To the reader: each result here is what a machine-learned model estimates the named functional would give, not a calculation or measurement. Some random noise has been added.

According to surrogate r2SCAN+rVV10, the interfacial work of separation (both surfaces relaxed, impurity retained by the one that binds it more strongly) for Mg(0001) on rock salt-type ZrC(001) with 1.3e15 C atoms per square centimetre where the two meet (remark: this method has passed no lab check, and failed one on pairs that react) equals 1.1 J/m2.
Surrogate r2SCAN+rVV10 relaxed adhesion energy (work per area to split the interface, minimized over which surface keeps the impurity) for a layer of Ru(0001) on a substrate of tetragonal zirconia-type HfO2(001) with C at 2.6 atoms per nm² sandwiched between them (remark: this method failed a lab check: a work of adhesion's change between two substrates): about 1.5 J/m².
Our surrogate r2SCAN estimate of the work of separation for Au(111) on Si-ended X1 oxyorthosilicate-type La2SiO5(010) with 1 ML of Al trapped beneath the film (remark: not checked against measurements) is about 0.6 J/m².
The short answer is that the surrogate r2SCAN segregation energy (final minus initial energy as the dopant leaves the semiconductor interior for the best interface site) for As on the Ge sublattice at the interface of Ge(110) with an overlayer of Au (remark: an idealized interface) is -0.9 eV.
Density functional theory with surrogate HSE06 puts the binding energy (energy released when two neutral defects form a neutral pair) for the nearest-neighbour configuration of Pd at an interstitial site and Hf occupying one Ge site in SiGe (F-43m) at 1.8 eV.
Checked the surrogate HSE06 total binding energy (energy released on assembling the neutral cluster from isolated neutral defects) for a dopant-vacancy complex of composition MgGa3V in germanium and got 3.34 eV.
Property: relaxed interfacial work of separation; system: TiN(001) in contact with WC-ended W2C(110) (ζ-Fe2N structure) across an interface containing 0.50 ML of Cr (remark: this method has passed no lab check, and failed one on pairs that react); surrogate r2SCAN+rVV10 value: 3.2 J/m2.
The surrogate r2SCAN result for the relaxed work of adhesion of the interface between CuPd(110) and La2SiO5(-101) (X1 oxyorthosilicate structure) containing an amount of O equivalent to 0.67 ML (remark: not checked against measurements) is 0.8 J/m2.
